These calculated values have been blurred a little, so none is exact

monoclinic HfO2 (P21/c), Lu_Hf-S_O complex; approximate HSE06 (remark: the host may rearrange around Lu_Hf–S_O(+5); Lu_Hf–S_O(+5) may not be converged; a level of Lu_Hf–S_O may be missing); thermodynamic +5/+3 level above the valence band 1.01 eV
4H-SiC, complex of P substituting for Si and a single P atom replacing Si at nearest-neighbour separation; approximate HSE06; binding energy of the neutral pair -0.26 eV
beta-Ga2O3 (C2/m), chlorine replacing an oxygen atom paired with zinc on the gallium site; approximate HSE06; transition level below conduction band (+2/+1) 3.76 eV
wurtzite GaN, Be on Ga's site next to P on N's site; approximate HSE06 (remark: Be_Ga–P_N(+5) can rearrange into a lower defect; Be_Ga–P_N(+5) has rearranged away from the named sites; Be_Ga–P_N(+5) may not be converged; Be_Ga–P_N can rearrange into a lower defect); +5/+1 charge-state transition energy above the VBM 0.27 eV